Calculated results with some random noise added

Task: estimate the approximate HSE06 result for substitutional Y on the Hf sublattice beside Sr at a Hf site in monoclinic HfO2 (remark: the host may rearrange around Sr_Hf–Y_Hf(0); the host may rearrange around Sr_Hf(+1)).
Answer: binding energy (positive if they attract) (Sr_Hf(+1) + Y_Hf(-1) → Sr_Hf–Y_Hf(0)) 0.88 eV

Q: What does approximate HSE06 give for a V_Zr vacancy next to a H_i interstitial in Hf0.5Zr0.5O2 in hafnia's polar orthorhombic form, with Hf and Zr in alternate (001) planes (remark: the host may rearrange around v_Zr–H_i(+1); v_Zr(0) can rearrange into a lower defect; the host may rearrange around v_Zr(0); v_Zr can rearrange into a lower defect)?
A: The energy released by the reaction v_Zr(0) + H_i(+1) → v_Zr–H_i(+1) is 1.59 eV.

Q: What does approximate HSE06 give for the nearest-neighbour configuration of Mn at a site normally held by Ga and the S-on-N substitution in wurtzite GaN?
A: The binding energy (positive if they attract) (Fermi level at the valence band's top) is -0.89 eV.